A fitted model's guesses for known or invented materials:

- C20H14CuAs10O14Se4 (space group P-1): ML-r2SCAN+rVV10 shifted to the HSE06 gap refractive index n (λ → ∞) 2.07